Estimated by a model fitted to DFT

estimated hybrid DFT (HSE06) predicts that a vacancy–As defect pair (v(Al)–As(N)) in wurtzite AlN [P63mc] has a binding energy (positive if they attract) (Fermi level at mid-gap) of 3.32 eV.
ML-estimated hybrid DFT (HSE06) predicts that a Pt–Al defect pair (Pt(C)–Al(C)) in diamond (C) has a binding energy (positive if they attract) (Fermi level at the valence band's top) of 3.33 eV.
ML-predicted hybrid DFT (HSE06) gives Ge on Zr's site next to interstitial Cl in monoclinic ZrO2 [P21/c] a binding energy (positive if they attract) (Fermi level at the host's own trapped hole's level) of 0.5 eV.
ML-hybrid DFT (HSE06) gives a Sn–Se defect pair (Sn(Hf)–Se(O)) in monoclinic HfO2 [P21/c] a binding energy (positive if they attract) (Se_O(+2) + Sn_Hf(0) → Se_O–Sn_Hf(+2)) of 0.35 eV.
estimated hybrid DFT (HSE06) gives a S–S defect pair (S(C)–S(C)) in 3C-SiC a binding energy (positive if they attract) (S_C(+2) + S_C(+2) → S_C–S_C(+4)) of -1.85 eV.
ML-hybrid DFT (HSE06) predicts that a Si–C defect pair (Si(B)–C(N)) in h-BN has a binding energy (positive if they attract) (C_N(-1) + Si_B(0) → C_N–Si_B(-1)) of 0.46 eV.
surrogate hybrid DFT (HSE06) gives a Ti–Mn defect pair (Ti(Ga)–Mn(Ga)) in wurtzite GaN a binding energy (positive if they attract) (between neutral defects) of 1.92 eV.
estimated hybrid DFT (HSE06) gives a Li–Mo defect pair (Li(i)–Mo(Ga)) in zinc-blende GaAs [F-43m] a binding energy (positive if they attract) (between neutral defects) of 0.74 eV.
surrogate hybrid DFT (HSE06) gives a Li–As defect pair (Li(Zn)–As(S)) in zinc-blende ZnS [F-43m] a binding energy (positive if they attract) (As_S(0) + Li_Zn(-1) → As_S–Li_Zn(-1)) of 0.21 eV.
ML-hybrid DFT (HSE06) gives Ni on Si's site next to interstitial N in HfSiO4 [I41/amd] a binding energy (positive if they attract) (Fermi level at mid-gap) of 0.81 eV.
surrogate hybrid DFT (HSE06) gives a F–Sc defect pair (F(i)–Sc(Si)) in Si-I a binding energy (positive if they attract) (between neutral defects) of 2.2 eV.
estimated hybrid DFT (HSE06) predicts that a P–Ga defect pair (P(N)–Ga(N)) in beta-Si3N4 has a binding energy (positive if they attract) (Ga_N(-1) + P_N(0) → Ga_N–P_N(-1)) of 0.53 eV.
ML-predicted hybrid DFT (HSE06) gives B on Zn's site next to W on Zn's site in InGaZnO4 [P2/m] (an ordered alloy) a binding energy (positive if they attract) (Fermi level at mid-gap) of -0.51 eV.
ML-predicted hybrid DFT (HSE06) predicts that a K–Br defect pair (K(i)–Br(O)) in α-quartz SiO2 has a binding energy (positive if they attract) (Fermi level at the conduction band's bottom) of 0.12 eV.
surrogate hybrid DFT (HSE06) gives a Te–K defect pair (Te(O)–K(Cu)) in cuprite Cu2O a binding energy (positive if they attract) (between neutral defects) of 0.12 eV.
ML-estimated hybrid DFT (HSE06) gives a Mg–Mg defect pair (Mg(La)–Mg(La)) in A-La2O3 a binding energy (positive if they attract) (between neutral defects) of 0.7 eV.
estimated hybrid DFT (HSE06) gives Be on Zn's site next to Ga on Se's site in zinc-blende ZnSe [F-43m] a binding energy (positive if they attract) (Fermi level at mid-gap) of 0.18 eV.
surrogate hybrid DFT (HSE06) gives a Li–F defect pair (Li(i)–F(O)) in alpha-quartz GeO2 [P3121] a binding energy (positive if they attract) (F_O(+1) + Li_i(+1) → F_O–Li_i(+2)) of -0.62 eV.
estimated hybrid DFT (HSE06) gives a Si–Ca defect pair (Si(Ga)–Ca(Ga)) in beta-Ga2O3 a binding energy (positive if they attract) (Ca_Ga(-1) + Si_Ga(+1) → Ca_Ga–Si_Ga(0)) of 0.56 eV.
estimated hybrid DFT (HSE06) gives Cl on Ge's site next to Zn on Ge's site in diamond-cubic Ge [Fd-3m] a binding energy (positive if they attract) (Cl_Ge(+2) + Zn_Ge(-2) → Cl_Ge–Zn_Ge(0)) of 1.92 eV.
ML-estimated hybrid DFT (HSE06) predicts that a Zn–Ti defect pair (Zn(i)–Ti(Zn)) in wurtzite ZnO has a binding energy (positive if they attract) (Ti_Zn(+2) + Zn_i(+2) → Ti_Zn–Zn_i(+4)) of -1.72 eV.
ML-estimated hybrid DFT (HSE06) gives a H–Ta defect pair (H(i)–Ta(Al)) in α-Al2O3 a binding energy (positive if they attract) (Ta_Al(-2) + H_i(-1) → Ta_Al–H_i(-3)) of 0.53 eV.
ML-hybrid DFT (HSE06) gives a P–Mg defect pair (P(Cd)–Mg(Cd)) in sphalerite-type CdTe a binding energy (positive if they attract) (Mg_Cd(0) + P_Cd(-1) → Mg_Cd–P_Cd(-1)) of 0.16 eV.
ML-estimated hybrid DFT (HSE06) gives Si on Be's site next to interstitial H in wurtzite BeO [P63mc] a binding energy (positive if they attract) (Si_Be(+2) + H_i(-1) → Si_Be–H_i(+1)) of 2.91 eV.
surrogate hybrid DFT (HSE06) predicts that a Sr–N defect pair (Sr(Ca)–N(F)) in fluorite CaF2 has a binding energy (positive if they attract) (N_F(-2) + Sr_Ca(0) → N_F–Sr_Ca(-2)) of 0.27 eV.
ML-estimated hybrid DFT (HSE06) gives a W–C defect pair (W(In)–C(In)) in bixbyite In2O3 a binding energy (positive if they attract) (Fermi level at mid-gap) of 0.2 eV.
ML-hybrid DFT (HSE06) predicts that an Al–Al defect pair (Al(Zn)–Al(Zn)) in sphalerite ZnTe has a binding energy (positive if they attract) (Al_Zn(+1) + Al_Zn(+1) → Al_Zn–Al_Zn(+2)) of -0.25 eV.
surrogate hybrid DFT (HSE06) gives a Na–S defect pair (Na(i)–S(Sb)) in GaSb-I a binding energy (positive if they attract) (S_Sb(-1) + Na_i(+1) → S_Sb–Na_i(0)) of 0.51 eV.
ML-predicted hybrid DFT (HSE06) gives a Li–C defect pair (Li(Mg)–C(O)) in rock-salt MgO a binding energy (positive if they attract) (C_O(0) + Li_Mg(-1) → C_O–Li_Mg(-1)) of 0.18 eV.
ML-estimated hybrid DFT (HSE06) gives a H–Ta defect pair (H(i)–Ta(In)) in CuAu-I ordered In0.5Ga0.5As [P-4m2] (ordered alloy phase) a binding energy (positive if they attract) (Fermi level at mid-gap) of 0 eV.